ML-r²SCANh gives ordered Y₂Zr₀.₇₅Ti₁.₂₅O₇ [P1] an electronic permittivity of 4.55.

ML-r²SCAN+rVV10 gives a-Si₂₁.₇Al₁₁.₆Mg₂.₉O₆₃.₈ (remark: a learned potential made the glass) a formation energy of -3.02 eV/atom.

ML-r²SCAN and HSE06 gives Mn₃Te₂H₄C₁₄O₁₄ [P2₁/c] a static dielectric constant of 5.98.

ML-r2SCAN predicts that Fe dissolved in Ag at 600 K has a free energy of segregation to grain boundaries of -0.10 eV.